Rough figures, taken from calculations and perturbed at random.

Within approximate r²SCAN, the migration energy barrier Em parallel to the (0 0 1) plane for interstitial Ar (Arᵢ) diffusion in tetragonal tin(II) oxide (neutral charge state) (remark: The lowest form's or the saddle's largest moves, in the smaller cell and then in HSE06, add up to over 0.8 Å, so HSE06's value is less sure) comes to 0.1 eV.
The 3D migration barrier that approximate r²SCAN assigns to interstitial La (Laᵢ) diffusion in zinc-blende indium monophosphide (3+ charge state) is about 0.6 eV.
For reference, the approximate HSE06 3D migration barrier for interstitial Ti (Tiᵢ) diffusion in zinc-blende boron monoarsenide (neutral charge state, unpaired electrons: 2) is 3.11 eV.
In the approximate HSE06 description of Mg migration by the interstitial mechanism in BN (P63/mmc, hexagonal, charge +2), the migration energy barrier Em parallel to the (0 0 1) plane is 0.6 eV.
Approximate HSE06 predicts the migration energy barrier Em parallel to the (0 0 1) plane for Pt migration by the interstitial mechanism in YOF (R-3m, rhombohedral, charge +2) (remark: In r2SCAN the search met a form with two or more host atoms on other elements' sites, 2.5 eV under the path's top; The r2SCAN search in 96 sites also met a path whose top is at only about 2.0 eV) to be 3.31 eV.
Approximate r²SCAN puts the 3D migration barrier for interstitial Ag (Agᵢ) diffusion in tetragonal strontium titanium trioxide (2+ charge state, unpaired electrons: 1) at about 2.18 eV.
Going by approximate HSE06, the migration energy along [0 0 1] for interstitial As (Asᵢ) diffusion in orthorhombic disilicon dinitride oxide (1- charge state) should be about 0.98 eV.
Modelling interstitial Au (Auᵢ) diffusion in rock-salt magnesium monoxide (1- charge state) with approximate r²SCAN, one finds that the 3D migration barrier is 0.78 eV.
According to approximate r²SCAN, the migration energy barrier Em parallel to the (0 0 1) plane for V_Ti-mediated Cr_Ti diffusion in hcp titanium equals 0.1 eV.
Modelling interstitial K (Kᵢ) diffusion in tetragonal tin(II) oxide (1+ charge state) with approximate r²SCAN, one finds that the migration energy barrier Em parallel to the (0 0 1) plane is 0.7 eV.
Property: migration energy barrier Em parallel to the (0 0 1) plane; system: V_Se-mediated N_Se diffusion in bulk 2H-tungsten(IV) selenide (1- charge state); approximate r²SCAN value: 2.5 eV.
Next is V_Y-mediated La_Y diffusion in rhombohedral yttrium oxide fluoride (3- charge state), where approximate r²SCAN puts the migration energy barrier Em parallel to the (0 0 1) plane at about 3.6 eV.
Note on interstitial Au (Auᵢ) diffusion in rhombohedral lanthanum aluminium oxide (1- charge state): migration energy barrier Em parallel to the (1 1̄ 2) plane with approximate HSE06 is about 1.08 eV.
In the case of S migration by the vacancy mechanism in GaAs (F-43m, zinc-blende, on As's site, paired with a vacancy of As, charge +2) (remark: The guest and the vacancy have formal charges of one sign, so they may repel, and be kept together only by the definition), the 3D migration barrier from approximate HSE06 is 2.29 eV.
We report the approximate r²SCAN 3D migration barrier for Cl migration by the interstitial mechanism in ZnS (F-43m, zinc-blende, charge +1) as 0.93 eV.
The approximate HSE06 data give the 3D migration barrier for interstitial Ti (Tiᵢ) diffusion in zinc-blende ZnS (2+ charge state, unpaired electrons: 2) as 1.00 eV.
